Values estimated by a neural network for real and hypothetical materials.

Within ML-r2SCAN+rVV10 with HSE06 band edges, a SiO₂(001) (P4₁2₁2)/cubic SnF₃(100) junction, fit 2 is found to have a barrier height for holes going from SiO₂ to SnF₃ of -1.72 eV.

Within ML-r2SCAN+rVV10 with HSE06 band edges, a cubic InP(110)/rhombohedral InF₃(101̄4) junction is found to have a barrier height for holes going from InP to InF₃ of 4.69 eV.

an orthorhombic V₂MoO₈(010)/tetragonal SrAu₂O₄(100) junction was studied in ML-r2SCAN+rVV10 with HSE06 band edges, where its barrier height for holes going from V₂MoO₈ to SrAu₂O₄ equals -0.33 eV.

Within ML-r2SCAN+rVV10 with HSE06 band edges, a tetragonal CdZnTe₂(100) [zincblende (110)]/aragonite-type NdBO₃(101) junction (remark: 4f levels left out) is found to have a barrier height for holes going from CdZnTe₂ to NdBO₃ of 2.49 eV.